Surrogate-model predictions

monoclinic ZrO2, nearest-neighbor pair of a chlorine atom at an interstitial site and indium on the zirconium site | ML-predicted HSE06 | binding energy of the -1 complex: 0.38 eV
β-Ga2O3, P on O's site next to interstitial Li | estimated HSE06 | binding energy (positive if they attract) (P_O(-1) + Li_i(+1) → P_O–Li_i(0)): 0.56 eV